Rough figures, taken from calculations and perturbed at random

approximate HSE06 run on Hf0.5Zr0.5O2 in hafnia's polar orthorhombic form, with Hf and Zr in alternate (001) planes, C on O's site next to Sr on Hf's site finished: E(-3/-4) − E_VBM = 3.61 eV
approximate HSE06 run on β-Si3N4, Hf on Si's site next to Si on N's site (remark: some electrons of Hf_Si–Si_N(-3) may be the host's own; some electrons of Hf_Si(-2) may be the host's own) finished: binding energy when E_F lies at the conduction band's bottom = 0.2 eV
approximate HSE06 run on monoclinic HfO2, S on O's site next to Zr on Hf's site finished: neutral complex dissociation energy = 0.31 eV
approximate r2SCAN run on MgO in Fm-3m, Cl migration by the interstitial mechanism, rock-salt, charge +1 finished: rate-limiting migration barrier (in all three dimensions) = 1.75 eV